These calculated values have been blurred a little, so none is exact

Q: What does approximate HSE06 give for a complex of a single Al atom replacing Ga and B at a site normally held by Ga at nearest-neighbour separation in wurtzite GaN?
A: The E_B (neutral) is 0.39 eV.

Task: estimate the approximate HSE06 result for an extra, interstitial Li atom beside a S atom occupying an O site in β-Ga2O3 (C2/m).
Answer: position of the +3/+1 level above the VBM 0.9 eV

Task: estimate the approximate HSE06 result for the C_i-H_i complex in 4H-SiC.
Answer: +1/0 level relative to the VBM 2.09 eV

Q: What does approximate HSE06 give for a single N atom replacing O adjacent to the N-on-O substitution in monoclinic HfO2 (remark: N_O–N_O(+6) may not be converged)?
A: The energy of the +6/+4 transition above the valence band top is 0.32 eV.

Task: estimate the approximate HSE06 result for the Mg_Hf substitutional defect and the Ga-on-Hf substitution on neighbouring sites in Hf0.5Zr0.5O2 in hafnia's polar orthorhombic form, with Hf and Zr in alternate (001) planes (remark: the host may rearrange around Ga_Hf–Mg_Hf(+2); the host may rearrange around Ga_Hf(+1); the host may rearrange around Mg_Hf(+1); a lower state of Mg_Hf(+1) may be missing).
Answer: complex binding energy, Ga_Hf(+1) + Mg_Hf(+1) → Ga_Hf–Mg_Hf(+2) 0.9 eV

Task: estimate the approximate HSE06 result for interstitial Ga atoms, q = +1 in SiO2 (α-quartz).
Answer: long-range migration barrier (along [0 0 1]) 0.34 eV

Q: What does approximate HSE06 give for La substituting for Zr in the first coordination shell of substitutional Sr on the Zr site in monoclinic ZrO2 (remark: the host may rearrange around La_Zr–Sr_Zr(-1); the host may rearrange around Sr_Zr(0))?
A: The association energy for La_Zr(-1) + Sr_Zr(0) → La_Zr–Sr_Zr(-1) is 1 eV.

Q: What does approximate HSE06 give for the nearest-neighbour configuration of the Ge_Si substitutional defect and the P-on-Si substitution in beta-Si3N4 (P63/m) (remark: Ge_Si–P_Si(-3) has rearranged away from the named sites; some electrons of Ge_Si–P_Si(-3) may be the host's own)?
A: The binding energy of the -3 complex is -0.55 eV.